Estimates for ideal, clean interfaces

1. Pm(0001)/hexagonal GaN(0001)B junction: ML-r2SCAN+rVV10 (remark: this method failed a lab check: work of separation) work of separation 3.26 J/m²
2. NiSb2(010)/RbNdSe2(10-14) junction: ML-r2SCAN+rVV10 (remark: this method failed a lab check: work of separation) work of separation 0.43 J/m²
3. Al2O3(100) (β-gallia structure) covered by Na(110): ML-r2SCAN+rVV10 (remark: this method failed a lab check: a work of adhesion's change between two substrates) work of separation 0.42 J/m²
4. P63/mmc BN(0001) on P-3m1 CaMg2N2(0001): ML-r2SCAN+rVV10 work of separation 0.37 J/m²